According to ML-r2SCAN+rVV10, TiAl (101)/quartz-structured GeO2 (0001) (remark: this method failed a lab check) has a work of separation of 1.81 J/m².